## zirconium(IV) molybdate in P-3m1
ML-r²SCAN+rVV10 shifted to the HSE06 gap results
ordinary refractive index at 589 nm: 2.1

## Co3V2O8 in P63mc
ML-r²SCAN+U shifted to the HSE06 gap results
ordinary refractive index at 589 nm: 2.5

## GaLi4Br5 in P3m1
ML-r²SCAN+rVV10 shifted to the HSE06 gap results
ordinary refractive index at 589 nm: 1.9

## Tc3BeO7 in R-3
ML-r²SCAN+U shifted to the HSE06 gap results
ordinary refractive index at 589 nm: 3.2

## Ag2BaS2 in P-3m1
ML-r²SCAN shifted to the HSE06 gap results
ordinary refractive index at 589 nm: 2.7

## TlTeO5C in P63/mmc
ML-r²SCAN shifted to the HSE06 gap results
ordinary refractive index at 589 nm: 2.1

## NiIrKO6 in P312
ML-r²SCAN shifted to the HSE06 gap results
ordinary refractive index at 589 nm: 3.4

## Cs2GeAs2Se6 in P-3
ML-r²SCAN+rVV10 shifted to the HSE06 gap results
ordinary refractive index at 589 nm: 3.1

## AgSrAs in I41md
ML-r²SCAN shifted to the HSE06 gap results
ordinary refractive index at 589 nm: 4.1

## InAg2CsCl6 in R3
ML-r²SCAN+rVV10 shifted to the HSE06 gap results
ordinary refractive index at 589 nm: 1.9

## Gd2SnTe4 in R-3m
ML-r²SCAN+rVV10 shifted to the HSE06 gap results
ordinary refractive index at 589 nm: 4.3

## Ag2BaPbBr6 in R3
ML-r²SCAN shifted to the HSE06 gap + spin-orbit coupling results
ordinary refractive index at 589 nm: 2.2

## ordered Sr0.5Ca0.5Bi2O4 in R3m
ML-r²SCAN shifted to the HSE06 gap results
ordinary refractive index at 589 nm: 2.4

## W2GaTlO8 in P-3m1
ML-r²SCAN shifted to the HSE06 gap results
ordinary refractive index at 589 nm: 1.9

## NiMgF6 in R-3
ML-r²SCAN shifted to the HSE06 gap results
ordinary refractive index at 589 nm: 1.8

## LiMoO2 in I41/amd
ML-r²SCAN+U shifted to the HSE06 gap results
ordinary refractive index at 589 nm: 2.6

## CsGe2Cl5 in I4/mcm
ML-r²SCAN+rVV10 shifted to the HSE06 gap results
ordinary refractive index at 589 nm: 2.1

## HgCa2Se3 in P3m1
ML-r²SCAN+rVV10 shifted to the HSE06 gap results
ordinary refractive index at 589 nm: 2.7

## LiRb2FrB2H10 in P-3m1
ML-r²SCAN shifted to the HSE06 gap results
ordinary refractive index at 589 nm: 1.6

## Cs4US8As8N8 in P4/n
ML-r²SCAN+rVV10 shifted to the HSE06 gap results
ordinary refractive index at 589 nm: 2.2

## MgLiICl4 in R-3m
ML-r²SCAN+rVV10 shifted to the HSE06 gap results
ordinary refractive index at 589 nm: 1.8

## Nb6CsCl11 in P6322
ML-r²SCAN+rVV10 shifted to the HSE06 gap results
ordinary refractive index at 589 nm: 2.5

## palladium(IV) fluoride in I41/amd
ML-r²SCAN shifted to the HSE06 gap results
ordinary refractive index at 589 nm: 2.2

## magnesium metaniobate in P42/mnm
ML-r²SCAN+U shifted to the HSE06 gap results
ordinary refractive index at 589 nm: 2.3